Machine-learning estimates (not first-principles results).

ML-r2SCAN+D3 predicts that As–Sb–Te glass (36 at.% As, 16 at.% Sb and 48 at.% Te) (remark: a learned potential made the glass) has an E$_{form}$ of 0.09 eV atom⁻¹.
ML-DD-RSH-CAM predicts that yttrium substituting for cadmium in Cd$_2$Al$_2$S$_5$ (space group P$\bar{3}$m1) (remark: further charges may be stable) has a (0/+) defect level above the top of the valence band of 2.49 eV.
ML-r2SCAN+rVV10 with HSE06 band edges predicts that a film of Fe(110) on polar orthorhombic hafnia-structured HfO$_2$(100) has a Φ$_{Bn}$ of 1.93 eV.
ML-r2SCAN gives Ag–Si–Te glass (18 at.% Ag, 22 at.% Si and 60 at.% Te) (remark: a learned potential made the glass) a total dielectric constant (electronic + ionic) of 21.9.